Estimates from a network trained on simulations for known or invented materials (not calculations)

ML-r²SCAN+rVV10 shifted to the HSE06 gap predicts that triclinic C₅H₅N₅O₂ (P-1) has a photon energy at which the direct absorption coefficient reaches 1 μm⁻¹ of 2.72 eV.

ML-r2SCAN predicts that Mg2MnMoN4 (C2) has a min(E_non-FM) − E_FM of -89 meV per magnetic atom.